Ni₃Cu₂B [P-3m1, trigonal] / ML-r²SCAN / enthalpy of formation -0.09 eV/atom
4H-SiC–a-Si₀.₉Ho₀.₁O₁.₁₉N₀.₅₁ interface / ML-r²SCAN with hybrid band edges (remark: a learned potential made the glass; this method failed a lab check; 4f levels left out) / ΔEc (barrier for electrons) 2.26 eV
amorphous As91Ti9 oxynitride with 29% N / an ML model of a learned potential / mass per unit volume 4.04 g/cm^3
R-3m Ba2NF(10-14) on R3m InSe(0001) / ML-r²SCAN+rVV10 (remark: this method failed a lab check) / work of interfacial separation 0.48 J/m2
amorphous Zr0.9Er0.1O1.95 on GaN / ML-r²SCAN with hybrid band edges (remark: a learned potential made the glass; this method failed a lab check; 4f levels left out) / ΔEc (barrier for electrons) 1.33 eV
β-AlGaO₃/β-(InₓGa₁₋ₓ)₂O₃ (x = 0.125) interface on a (010) β-Al₀.₇₅Ga₁.₂₅O₃ substrate / an ML model of a dielectric-dependent hybrid + spin-orbit coupling (remark: this method failed a lab check) / ΔEv (β-AlGaO₃ relative to β-In₀.₂₅Ga₁.₇₅O₃) -0.01 eV
Ga₂AsP(001) contacted by InBi / ML-r²SCAN / γ_int 0.60 J/m2
CrTiPdCuH₄(112) slab [I-4m2, tetragonal] / ML-r²SCAN / specific surface energy 1.04 J/m2
ordered Mg₀.₁₂₅Cd₀.₈₇₅Te [F-43m, cubic] / ML-r²SCAN+rVV10 / elastic shear modulus 13.2 GPa
Sc₁₁Nb₃O₂₄ [P1, triclinic], Sr incorporated on the Sc sublattice / an ML model of the study of a defect (r²SCAN, against HSE06's band edges, with one trapped carrier's self-interaction removed) (remark: further charges may be stable) / defect formation energy for a midgap Fermi level, minimized over the allowed atomic chemical potentials 1.39 eV
Bi(0001) on BaSO4(100) (baryte structure) / ML-r²SCAN+rVV10 (remark: this method failed a lab check) / work of separation (WoS) 0.23 J/m2
KBaTaTe₄ [P2₁/m, monoclinic] / ML-r²SCAN+rVV10 / average electron effective mass 0.97 m_0
Dy₂Zn₃Al(11-23) slab [R-3m, rhombohedral] / ML-r²SCAN / electron work function 3.57 eV
AcMo(BO₃)₂ [R-3, rhombohedral] / ML-r²SCAN+U / average electron effective mass 1.57 m_0
Np₆Sb₇Te₄Se₈ [R3m, rhombohedral] / ML-r²SCAN / estimated energy band gap 0.00 eV
Fe₇Pd [Im-3m, cubic] / ML-GGA-PBEsol / electrical resistivity at 300 K 6.3 μΩ-cm
Al₇CrW₁₂O₄₈ [P1, triclinic] / ML-r²SCAN / enthalpy of formation -2.58 eV/atom
SnO₂(100) [P4₂/mnm] with a ScPO₄(110) [I4₁/amd] overlayer, coincidence cell 2 / ML-r²SCAN+rVV10 with HSE06 band edges / ΔEv (ScPO₄ relative to SnO₂) -0.26 eV
monolayer ZrS2 on PtTe / ML-r²SCAN+rVV10 / rigid work of separation 0.29 J/m2
Sc3Pd2Al4 [C2/m], (010) surface / ML-r²SCAN / specific surface energy 1.62 J/m2
Ba2Y2TaInSeO12 [P-1] / ML-r²SCAN / static dielectric constant ε0 16.9
cesium peroxide (Cs₂O₂) [P-62m, hexagonal] / ML-r²SCAN+rVV10 / elastic shear modulus 10.3 GPa
LaFeGe2O7 [P3121] / ML-r²SCANh (remark: without LO-TO splitting) / highest phonon wavenumber at q = 0 (without LO–TO splitting) 869 cm⁻¹
two-layer Nb₂CuF₁₂ slab / ML-r²SCAN+rVV10 (remark: this method failed a lab check) / interlayer separation energy 0.286 J/m2